These notes report only estimates from a machine-learned model of what the named methods would give, not calculations or measurements. Some random noise has been added.

Evaluating the pair binding energy (energy of the isolated neutral defects minus that of the neutral pair) for interstitial S adjacent to the Zr-on-Si substitution in Si3N4 (P63/m) with ML-HSE06 gives 0.84 eV.
According to ML-HSE06, the binding energy (drop in energy from two distant neutral defects to one neutral pair) for substitutional Na in the first coordination shell of one Re atom in place of a host Si atom in silicon equals 1.67 eV.
Note on silicon containing Li on a host lattice site and Co at an interstitial site as nearest neighbours: binding energy (drop in energy from two distant neutral defects to one neutral pair) with ML-HSE06 is 2.6 eV.
In ML-HSE06, the neutral-interstitial binding energy associated with an interstitial Au atom attached to a monovacancy with three P substituted in its first shell in Si is 4.62 eV.
Estimated bulk-to-interface segregation energy for the Nb (bcc)/Ge(111) interface with Se on a host lattice site (remark: an idealized interface) (ML-r2SCAN): -2.57 eV.
ML-r2SCAN | amorphous In0.8Nb0.2O1.7 on Si(001) with an interstitial Ti atom at the interface (remark: an idealized interface; a learned potential made the glass) | bulk-to-interface transfer energy (dopant energy at the best interface site minus that in the semiconductor) | -1.6 eV
The defect binding energy (pair and separate parts all uncharged, positive means bound) obtained with ML-HSE06 for diamond containing a single As atom replacing C and the Fe interstitial as nearest neighbours is about 1.58 eV.
Note on interstitial Nb in the first coordination shell of C at a site normally held by Y in Y2O3 (Ia-3): association energy (energy released on pairing, with all species neutral) with ML-HSE06 is about 6.7 eV.
Note on one W atom in place of a host Si atom and substitutional Pd on the Ge site side by side in SiGe (F-43m): pair binding energy (neutral charge states, negative if unbound) with ML-HSE06 is about 0.30 eV.
The value we adopt for the ML-r2SCAN interfacial work of separation of CuAu(101) bonded to Ti-ended TiB2(0001) (aluminium diboride structure) with 9.5e14 atoms/cm² of H in between (remark: not checked against measurements) is 1.57 J/m².
